According to ML-r²SCAN, Y<sub>8</sub>Al<sub>4</sub>Rh<sub>3</sub>Au (C222<sub>1</sub>) has an imaginary part of the dielectric constant due to interband transitions at 5 eV of 7.1. According to ML-r²SCAN, Ca<sub>2</sub>Ni<sub>2</sub>O<sub>7</sub> (Fd-3m) has a √⟨v_F²⟩ of 1.8 ×10⁵ m/s. At the ML-r²SCAN level, Zr<sub>3</sub>Be<sub>2</sub>PdGa<sub>3</sub> (P-62m) shows a 450 nm reflectance of 49 %. At the ML-r2SCAN+U level, Ce<sub>3</sub>Cr<sub>4</sub>FeF<sub>24</sub> (P-1) shows a widest phononic band gap of 26 1/cm. According to ML-r²SCAN, KLiLaTaS5 (P4/nmm) has a net magnetic moment μ of 0.00 Bohr magnetons per atom. At the ML-r2SCAN shifted to the HSE06 gap level, CsAgF<sub>3</sub> (I4/mcm) shows an ordinary index n<sub>o</sub> at 589 nm (E ⊥ c) of 2.6. According to ML-r²SCAN, Zn<sub>2</sub>AsN<sub>3</sub> (Cmc2<sub>1</sub>) has a m<sub>e</sub>* along c of 0.22 m0. According to ML-r²SCAN, Sc<sub>2</sub>MnSnPt<sub>4</sub> (Cm) has an absorptive part ε<sub>2</sub> of the interband dielectric function averaged from 800 to 2500 nm of 36. At the ML-r²SCAN level, the (0001) face of MgCu<sub>2</sub>Pd<sub>4</sub>Zn (R-3m) shows a half the trace of the surface stress tensor (tensile positive) of 1.6 N/m. According to ML-r2SCAN+rVV10, P4/mmm TiAlN2(001) [rock salt (100)] on Pm-3m SrZrO3(100) has an interfacial dipole shift of 0.4 eV. At the ML-r2SCAN+rVV10 level, K2Pb3I8 (C2/m) shows a Ranganathan–Ostoja-Starzewski anisotropy index of 1.9. At the ML-r2SCAN shifted to the HSE06 gap level, SnSb(PO<sub>4</sub>)<sub>3</sub> (R3c) shows an ordinary index n<sub>o</sub> at 589 nm (E ⊥ c) of 1.6. According to ML-r²SCAN, Li<sub>3</sub>Mg<sub>4</sub>Al<sub>3</sub> (R-3m) has a longitudinal wave velocity of 6.9 km s⁻¹. According to ML-r2SCAN+rVV10 with HSE06 band edges, the Bi<sub>4</sub>Ge<sub>3</sub>O<sub>12</sub> (100) (I-43d)/C (110) (Fd-3m) interface has a ΔE<sub>c</sub> (Bi<sub>4</sub>Ge<sub>3</sub>O<sub>12</sub> relative to C) of -1.4 eV. According to ML-r2SCAN+rVV10, a PrOBr (001) (P4/nmm)/CdSnP<sub>2</sub> (100) (I-42d) stack, lattice match 3 has a minimum atom–atom distance between film and substrate of 3.3 Å. At the ML-r2SCAN+rVV10 level, Na3Mg2Bi4 (C2/m) shows a C<sub>66</sub> of 12 GPa. According to ML-r2SCAN+rVV10, Ba<sub>3</sub>Sr<sub>3</sub>Cu<sub>2</sub>Sn<sub>4</sub>P<sub>8</sub>Au<sub>2</sub> (P1) has an imaginary relative permittivity (2nk) at 633 nm of 10. At the ML-r2SCAN+rVV10 shifted to the HSE06 gap level, Zn3InNS3 (R3m) shows an ordinary index n<sub>o</sub> at 589 nm (E ⊥ c) of 2.5. According to ML-r²SCAN, Li<sub>8</sub>PbO<sub>6</sub> (R-3) has a strongest infrared line wavenumber of 448 1/cm. According to ML-r2SCAN+rVV10, ZrSi<sub>2</sub> (001) with an Al (001) overlayer has a film–substrate separation of 1.8 Å. At the ML-r²SCAN level, LaNi2GeO (I4mm) shows a minimum plasma frequency of 2.5 eV. According to ML-r²SCAN, MgAu<sub>8</sub>Ir<sub>2</sub> (Immm) has a Debye-averaged speed of sound of 1.6 km s⁻¹. At the ML-r2SCAN+rVV10 level, a neutral missing C atom (VC) in La<sub>3</sub>CBr<sub>5</sub> (R3m) (C-rich) shows an unrelaxed defect formation energy of 2.8 eV. According to ML-r²SCAN, La<sub>8</sub>MgSc<sub>3</sub>Zn<sub>64</sub> (R3m) has a volume-specific absorption cross-section σ<sub>abs</sub>/V of a small sphere in H₂O (400–700 nm) of 11 μm²/μm³.